formula & space group & functional & estimated band gap [eV] \\
\hline
trigonal Ca$_{3}$La$_{6}$Fe$_{8}$As$_{9}$Rh$_{13}$ & P3m1 & ML-HSE06 hybrid DFT & 0.0 \\
CaY2AlO5Cl & P4/nmm & ML-HSE06 hybrid DFT & 5.1 \\
cubic Hf$_{6}$Li$_{3}$Ba$_{3}$SbN$_{10}$ & Pm$\bar{3}$m & ML-DD-r²SCANH with spin-orbit coupling & 1.0 \\
monoclinic CuBaS$_{2}$ & P2$_{1}$/c & ML-HSEsol & 1.5 \\
triclinic Ga$_{15}$PdO$_{24}$ & P$\bar{1}$ & ML-GW (G₀W₀@HSE06) & 3.3 \\
tetragonal Ga$_{2}$Te$_{5}$ & I4/m & ML-HSE06 hybrid DFT & 1.6 \\
monoclinic Ag$_{3}$KTeSe & C2/m & ML-HSE06 hybrid DFT & 0.6 \\
monoclinic SnPTe$_{3}$ & Pc & ML-HSE06 hybrid DFT & 1.1 \\
monoclinic Ga$_{12}$Ni$_{23}$CoSb$_{12}$ & C2/m & ML-HSE06 hybrid DFT & 0.0 \\
triclinic C$_{11}$H$_{13}$FN$_{2}$O$_{5}$ & P$\bar{1}$ & ML-DD-RSH-CAM with spin-orbit coupling & 6.3 \\
triclinic Si$_{14}$H$_{8}$F$_{16}$I$_{2}$N$_{2}$ & P$\bar{1}$ & ML-HSE06 hybrid DFT & 3.9 \\
rhombohedral Mg$_{5}$CN$_{2}$ & R$\bar{3}$m & ML-HSE06 hybrid DFT & 1.5 \\